Estimated by a model fitted to DFT

Cmcm NiB(010) on Fm-3m SrS(100) | ML-predicted r²SCAN+rVV10 (remark: this method failed a lab check: work of separation) | separation work 1 J m⁻²
NdPt2(100)/Pd(110) interface | ML-predicted r²SCAN+rVV10 | separation work 4 J m⁻²
P63/mmc Zn(0001) on Fm-3m Li2Te(110) | ML-predicted r²SCAN+rVV10 (remark: this method failed a lab check: work of separation) | separation work 0.5 J m⁻²
Cmcm Hf3AlN(010) on Fm-3m DyH2(111) | ML-predicted r²SCAN+rVV10 | separation work 2.1 J m⁻²